Estimates, from a fitted model

Columns: ML-estimated average volume per atom [Å³]; ML-estimated shear modulus [GPa]; ML-estimated Debye temperature [K]; ML-estimated heat of formation [eV/atom]; ML-estimated bulk modulus [GPa]
Cr₀.₉₂Rh₀.₀₈O₂ = 9.66, 95, 675, -1.99, 226
ErZrSi = 21.8, 53, 314, -0.76, 90
Ni₃H₁₄Se₃N₂O₁₆ = 9.47, 20.3, 385, -0.91, 38.7
SrCdSb = 30.7, 23.3, 196, -0.74, 39.5
Na₃.₉₂Li₀.₀₈Fe₂O₅ = 13.55, 27.4, 413, -1.76, 64
K3Nb2CuS12 = 24.4, 11.0, 224, -0.90, 22.1
Cs2P2CrO9 (Pbca) = 17.65, 13.5, 252, -2.35, 25.1
Tb2AlSi2 = 20.3, 62, 379, -0.78, 90
Eu4Ru2O11 = 12.76, 57, 362, -2.53, 141
SrAgV₃O₉ (P2₁2₁2₁) = 14.15, 25.3, 332, -2.34, 62
C₆H₈AuO₃ (C2/m) = 10.11, 6.7, 239, -0.26, 12.1
As3Co2H3O9Pb (R3m) = 12.36, 25.7, 317, -1.22, 55
Rb₂.₂₅Na₀.₇₅Se₂ (P4̄2₁m) = 34.7, 8.5, 157, -1.18, 19.0
Ag6MnTe4 = 24.1, 14.1, 141, -0.22, 49.2
As3HgO9Rb = 15.07, 26.4, 289, -1.40, 54
Cs₂SrP₂S₇ = 29.0, 8.8, 179, -1.19, 17.3